Neural-network predictions (not first-principles results).

ML-r2SCAN predicts that Li3AuSe2 [Ibam, no. 72] has a bulk elastic modulus of 35 GPa.